Estimates, from a fitted model

For each compound: ML-estimated band gap [eV]; ML-estimated compression modulus [GPa]
YCsO3: 4.2, 72
MnO3Sr2 (space group Cc, #9): 2.6, 99
Zn0.4Hg0.6Te: 0.50, 44.1
ZnEuLa5O10: 3.5, 127
TlNaGeS4: 2.5, 22.2
Fe2MgS4: 0.8, 64
SrK4Sb2: 1.2, 16.9
CsLu7S10.96O0.04: 2.1, 59
Sm3IrO7: 0.66, 154
GdMgPbF: 0.45, 60
Sm4ZnSiAg2O10: 3.4, 138
SrMn2B2O6: 4.1, 96
PbPr2O4: 3.1, 80
CdO0.97F0.03: 2.6, 147
Ag2Zn0.8Mn0.2SiTe4: 1.5, 42.8
Zn0.04Ga0.96As0.99Se0.01: 1.4, 73